Machine-learning estimates, not calculations

When the interface between V(110) and IrSi(011) (MnP structure) is calculated with ML-predicted r²SCAN+rVV10 (remark: this method has passed no lab check, and failed one on pairs that react), the interfacial work of separation is 4.64 J m⁻².

We ran ML-predicted r²SCAN+rVV10 on a film of NiSi₂(110) (Fm-3m) on Pt(110) (Fm-3m) and found that its interfacial work of separation is 4.51 J m⁻².

We ran ML-predicted r²SCAN+rVV10 on the interface between Bi(0001) and TiO2-terminated BaTiO₃(001) (cubic perovskite structure) (remark: this method failed a lab check: a work of adhesion's change between two substrates) and found that its interfacial work of separation is 0.48 J m⁻².

We ran ML-predicted r²SCAN+rVV10 on a film of Cu₂SnTe₃(121) (Imm2) on Pa(101) (I4/mmm) and found that its interfacial work of separation is 2.52 J m⁻².

When I4/mmm In(110) on P-62m TaN(10-10) is calculated with ML-predicted r²SCAN+rVV10, the interfacial work of separation is 2.42 J m⁻².

When a film of ZrSe₂(0001) (P-3m1) on ZnCN₂(110) (I-42d) is calculated with ML-predicted r²SCAN+rVV10, the interfacial work of separation is 0.28 J m⁻².

When a film of Ru₂Si(001) (Pnma) on Rh(110) (Fm-3m) is calculated with ML-predicted r²SCAN+rVV10, the interfacial work of separation is 4.52 J m⁻².

When R-3 Mo3Te4(10-11) on I4/mmm In(001) is calculated with ML-predicted r²SCAN+rVV10, the interfacial work of separation is 0.85 J m⁻².